* Al2O3–MoIr interface: ML-DFT (r2SCAN) (remark: a learned potential made the glass) work of separation with slabs frozen at the interface geometry 2.24 J m-2
* SiO2–Au3Os interface: ML-DFT (r2SCAN) (remark: a learned potential made the glass) work of separation with slabs frozen at the interface geometry 0.09 J m-2
* ZrO2–AlIr interface: ML-DFT (r2SCAN) (remark: a learned potential made the glass) work of separation with slabs frozen at the interface geometry 2.72 J m-2
* Al2O3–crystalline Hf3RuN4 interface, with 7 O/nm² at the interface: ML-DFT (r2SCAN) (remark: a learned potential made the glass) work of separation with slabs frozen at the interface geometry 4.26 J m-2